Sc$_{5}$Mn$_{2}$Pd$_{2}$ in R-3m / ML-r²SCAN / universal anisotropy index A^U 0.41
ThCoBC in P4/nmm / ML-r²SCAN / universal anisotropy index A^U 0.48
AcGa$_{2}$AgIr in R-3m / ML-r²SCAN / universal anisotropy index A^U 1.18
PtSiSb in Pbca / ML-r²SCAN / universal anisotropy index A^U 0.29
AlNb4C5 in Immm / ML-r²SCAN / universal anisotropy index A^U 0.124
Ca12In3Sn9Pd4 in Cmcm / ML-r²SCAN / universal anisotropy index A^U 0.149
Mg6Nb2Al6Cu9W2 in P-4m2 / ML-r²SCAN / universal anisotropy index A^U 0.38
Ca$_{2}$PrCrO$_{6}$ in Cmc2$_{1}$ / ML-r2SCAN+U / universal anisotropy index A^U 1.05